Estimated by a model fitted to DFT

cubic HoTl(100) grown on rhombohedral Y$_{2}$C(10-14) | ML-predicted r²SCAN+rVV10 | work of separation 2.3 J/m²
P63/mmc MoS2(0001) on P63/mmc Li3As(0001) | ML-predicted r²SCAN+rVV10 | work of separation 0.4 J/m²
C49 ZrSi$_{2}$(010) grown on trigonal Ge$_{2}$Sb$_{2}$Te$_{5}$(0001) | ML-predicted r²SCAN+rVV10 (remark: this method failed a lab check: work of separation) | work of separation 1.7 J/m²
P-3m1 CaMg2As2(0001) on Pnma BiCuS2(001) | ML-predicted r²SCAN+rVV10 | work of separation 0.8 J/m²
rhombohedral PdCoO$_{2}$(0001) grown on tetragonal Sr$_{4}$As$_{2}$O(101) | ML-predicted r²SCAN+rVV10 (remark: this method failed a lab check: work of separation) | work of separation 2.5 J/m²
orthorhombic Ag$_{3}$Sn(001) grown on bcc V(110) | ML-predicted r²SCAN+rVV10 | work of separation 3.1 J/m²
Pm-3m LaZn(111) on P42/mnm CoGa3(001) | ML-predicted r²SCAN+rVV10 | work of separation 2.9 J/m²
I-4 ZnIn2Se4(100) on I41/a BaMoO4(001) | ML-predicted r²SCAN+rVV10 | work of separation 0.2 J/m²
tetragonal InPS$_{4}$(100) grown on cubic InP(100) | ML-predicted r²SCAN+rVV10 | work of separation 1.3 J/m²
BaNiO3(10-10) covered by Mo2GaC(0001) | ML-predicted r²SCAN+rVV10 (remark: this method failed a lab check: work of separation) | work of separation 2.5 J/m²
cubic RuAl(100) grown on PbFCl-type NdOCl(001) | ML-predicted r²SCAN+rVV10 (remark: this method failed a lab check: work of separation) | work of separation 0.9 J/m²
fcc Au(110) grown on orthorhombic Cu$_{3}$Ge(001) | ML-predicted r²SCAN+rVV10 | work of separation 2.6 J/m²
interface between Ba(110) and SnO$_{2}$(110) | ML-predicted r²SCAN+rVV10 (remark: this method failed a lab check: a work of adhesion's change between two substrates) | work of separation 2.4 J/m²
P-3m1 Co2AlSi2(0001) on F-43m BAs(110) | ML-predicted r²SCAN+rVV10 (remark: this method failed a lab check: work of separation) | work of separation 1.6 J/m²
tetragonal Nb$_{5}$Se$_{4}$(100) grown on cubic RuGe(100) | ML-predicted r²SCAN+rVV10 (remark: this method failed a lab check: work of separation) | work of separation 1.2 J/m²
cubic HoTl(110) grown on monoclinic InGa$_{3}$N$_{4}$(010) [wurtzite (11-20)] | ML-predicted r²SCAN+rVV10 (remark: this method failed a lab check: work of separation) | work of separation 2.2 J/m²
Fm-3m LaS(100) on Fm-3m Fe3Si(111) | ML-predicted r²SCAN+rVV10 | work of separation 1.8 J/m²
hexagonal Sr(10-11) grown on orthorhombic CrB(010) | ML-predicted r²SCAN+rVV10 | work of separation 2.1 J/m²
cubic TaN(100) grown on orthorhombic Hf$_{3}$AlN(001) | ML-predicted r²SCAN+rVV10 | work of separation 3.3 J/m²
cubic LaSn$_{3}$(100) grown on cubic ZrN(100) | ML-predicted r²SCAN+rVV10 | work of separation 2.1 J/m²
Pm-3m MgAu(100) on P-3m1 MgBe2N2(10-11) | ML-predicted r²SCAN+rVV10 (remark: this method failed a lab check: work of separation) | work of separation 0.8 J/m²
cubic ZrRh$_{3}$(100) grown on monoclinic NdS$_{2}$(100) | ML-predicted r²SCAN+rVV10 (remark: this method failed a lab check: work of separation) | work of separation 2.9 J/m²
B2 PrMg(111) grown on trigonal TiSe$_{2}$(0001) | ML-predicted r²SCAN+rVV10 | work of separation 2 J/m²
tetragonal CuAu(101) grown on rhombohedral Y$_{2}$C(0001) | ML-predicted r²SCAN+rVV10 | work of separation 3.1 J/m²